Machine-learning estimates, not calculations

## TbMg (111) on K3Sb (0001)
surrogate r2SCAN+rVV10 results
remark: this method failed a lab check: work of separation
work of separation per unit area: 0.79 J m⁻²

## K (110) bonded to fluorite-structured CaF2 (111)
surrogate r2SCAN+rVV10 results
remark: this method failed a lab check: a work of adhesion's change between two substrates
interface separation energy: 0.32 J m⁻²

## Sn (100) on LaH2 (110)
surrogate r2SCAN+rVV10 results
work of separation per unit area: 1.3 J m⁻²

## P63/mmc Tc(10-11) on Pnna BiNbO4(010)
surrogate r2SCAN+rVV10 results
remark: this method failed a lab check: work of separation
work of separation per unit area: 1.7 J m⁻²

## TaAs2 (10-1) on LaMg2 (100)
surrogate r2SCAN+rVV10 results
work of separation per unit area: 2.34 J m⁻²

## BiGaO3 (100) on SrCO3 (101)
surrogate r2SCAN+rVV10 results
work of separation per unit area: 0.96 J m⁻²

## MnSb (10-10) on NbSi2 (10-10)
surrogate r2SCAN+rVV10 results
work of separation per unit area: 2.1 J m⁻²

## Ta4AlC3 (0001) on K3Bi (10-10)
surrogate r2SCAN+rVV10 results
remark: this method failed a lab check: work of separation
work of separation per unit area: 1.07 J m⁻²

## Mo(110) on HfSi(111) (FeB structure)
surrogate r2SCAN+rVV10 results
remark: this method has passed no lab check, and failed one on pairs that react
interface separation energy: 4.31 J m⁻²

## Nb2GaC (0001) on Cu3Al (021)
surrogate r2SCAN+rVV10 results
work of separation per unit area: 3.98 J m⁻²

## PtCoO2 (01-12) on PdHg (101)
surrogate r2SCAN+rVV10 results
work of separation per unit area: 1.58 J m⁻²

## hexagonal NbN (10-10) on TbNiSb (100)
surrogate r2SCAN+rVV10 results
remark: this method failed a lab check: work of separation
work of separation per unit area: 1.94 J m⁻²